Surrogate-model predictions for known or invented materials.

Sc5ZnGa4 [P4/mmm] / ML-r²SCAN / reflectance at a wavelength of 633 nm 59.1 %
TbPd2Ge [Pnma] / ML-r²SCAN / reflectance at a wavelength of 633 nm 54.7 %
ZnTcSn3Ir3Rh [Pmmm] / ML-r²SCAN / reflectance at a wavelength of 633 nm 53.9 %
MgP2Pt9 [P4/mmm] / ML-r²SCAN / reflectance at a wavelength of 633 nm 58.3 %
Ba3Au4Zn2 [C2/m] / ML-r²SCAN / reflectance at a wavelength of 633 nm 56.6 %
SrPd4BiZn2 [P4/mmm] / ML-r²SCAN / reflectance at a wavelength of 633 nm 56.4 %
Sr4Be8In12Ag5Sb15 [I-42m] / ML-r²SCAN / reflectance at a wavelength of 633 nm 50.0 %
ZrFeSi3 [Cmmm] / ML-r²SCAN / reflectance at a wavelength of 633 nm 48.8 %
Mn4Co2Ge2Au [Pm-3m] / ML-r²SCAN / reflectance at a wavelength of 633 nm 50.4 %
Co2SrN [P6_3/mmc] / ML-r²SCAN / reflectance at a wavelength of 633 nm 45.6 %
Sr4RhTe2Se [P2/m] / ML-r2SCAN+rVV10 / reflectance at a wavelength of 633 nm 25.0 %
NiIrGeSi [F-43m] / ML-r²SCAN / reflectance at a wavelength of 633 nm 51.2 %
SrSc4In6Ga2Au10 [P4/mmm] / ML-r²SCAN / reflectance at a wavelength of 633 nm 67.3 %
Y2Ir3CuZn4 [P-4m2] / ML-r²SCAN / reflectance at a wavelength of 633 nm 59.7 %
Sr2Pt [Pnma] / ML-r²SCAN / reflectance at a wavelength of 633 nm 57.0 %
Zr5Sc10Al3Cu12Ru6 [P2_1/c] / ML-r²SCAN / reflectance at a wavelength of 633 nm 55.0 %